{"compound": "Nb0.52La0.27Hf0.21O2.125 glass", "method": "ML-r2SCAN+rVV10", "remark": "a learned potential made the glass", "Young's modulus [GPa]": 86}
{"compound": "H-C-Si-N glass (37 at.% C, 19 at.% Si and 6 at.% N, balance H, 2.228 g/cc)", "method": "ML-r2SCAN+rVV10", "remark": "a learned potential made the glass", "Young's modulus [GPa]": 150}
{"compound": "Ga0.07As0.45Se0.48 glass", "method": "ML-r2SCAN+rVV10", "remark": "a learned potential made the glass", "Young's modulus [GPa]": 19.5}
{"compound": "Y0.8La0.2O1.5 glass", "method": "ML-r2SCAN+rVV10", "remark": "a learned potential made the glass", "Young's modulus [GPa]": 101}
{"compound": "Al0.08Bi0.05Te0.68Se0.19 glass", "method": "ML-r2SCAN+rVV10", "remark": "a learned potential made the glass", "Young's modulus [GPa]": 19.8}
{"compound": "Hf0.54Ti0.2Nb0.19Zr0.07O2.095 glass", "method": "ML-r2SCAN+rVV10", "remark": "a learned potential made the glass", "Young's modulus [GPa]": 129}
{"compound": "Sn0.69Si0.15W0.09Ge0.07O2.09 glass", "method": "ML-r2SCAN+rVV10", "remark": "a learned potential made the glass", "Young's modulus [GPa]": 98}
{"compound": "Zr0.44B0.56 glass", "method": "ML-DFT (r2SCAN)", "remark": "a learned potential made the glass; the modulus is about 15% above a fully relaxed glass's", "Young's modulus [GPa]": 193}
{"compound": "amorphous Nb8Se92", "method": "ML-r2SCAN+rVV10", "remark": "a learned potential made the glass", "Young's modulus [GPa]": 13.5}
{"compound": "Ga0.3Ge0.26Zn0.25Si0.19O1.6 glass", "method": "ML-r2SCAN+rVV10", "remark": "a learned potential made the glass", "Young's modulus [GPa]": 79}
{"compound": "amorphous Pt59B22Ti14P5 oxide", "method": "ML-r2SCAN+rVV10", "remark": "a learned potential made the glass", "Young's modulus [GPa]": 70}
{"compound": "Ta0.47Bi0.37Ti0.16O2.05 glass", "method": "ML-r2SCAN+rVV10", "remark": "a learned potential made the glass", "Young's modulus [GPa]": 75}
{"compound": "amorphous As28Si23Te49", "method": "ML-r2SCAN+rVV10", "remark": "a learned potential made the glass", "Young's modulus [GPa]": 20.0}
{"compound": "LaHfNbOxNy glass (La:Hf:Nb = 83:11:6, O:N = 33:67)", "method": "ML-r2SCAN+rVV10", "remark": "a learned potential made the glass", "Young's modulus [GPa]": 71}
{"compound": "Si0.74In0.17B0.09O1.87 glass", "method": "ML-r2SCAN+rVV10", "remark": "a learned potential made the glass", "Young's modulus [GPa]": 61}
{"compound": "Ge0.32As0.05Te0.63 glass", "method": "ML-r2SCAN+rVV10", "remark": "a learned potential made the glass", "Young's modulus [GPa]": 22.3}
{"compound": "amorphous Al71Zr25Pb4 oxide", "method": "ML-r2SCAN+rVV10", "remark": "a learned potential made the glass", "Young's modulus [GPa]": 141}
{"compound": "Fe0.46Sc0.19B0.2C0.15 glass", "method": "ML-DFT (r2SCAN)", "remark": "a learned potential made the glass; the modulus is about 15% above a fully relaxed glass's", "Young's modulus [GPa]": 151}
{"compound": "Nb0.4Ge0.33P0.08Se0.19 glass", "method": "ML-r2SCAN+rVV10", "remark": "a learned potential made the glass", "Young's modulus [GPa]": 96}
{"compound": "Sn0.51Ga0.29Hf0.2O1.855 glass", "method": "ML-r2SCAN+rVV10", "remark": "a learned potential made the glass", "Young's modulus [GPa]": 133}
{"compound": "Sn0.04C0.68O0.28 glass (2.459 g/cc)", "method": "ML-r2SCAN+rVV10", "remark": "a learned potential made the glass", "Young's modulus [GPa]": 206}
{"compound": "amorphous Si73Al10Zr10In7 oxide", "method": "ML-r2SCAN+rVV10", "remark": "a learned potential made the glass", "Young's modulus [GPa]": 70}
{"compound": "Ge0.19Si0.34As0.11Se0.36 glass", "method": "ML-r2SCAN+rVV10", "remark": "a learned potential made the glass", "Young's modulus [GPa]": 41.1}
{"compound": "amorphous Ta60Ni34Zr6 oxide", "method": "ML-r2SCAN+rVV10", "remark": "a learned potential made the glass", "Young's modulus [GPa]": 100}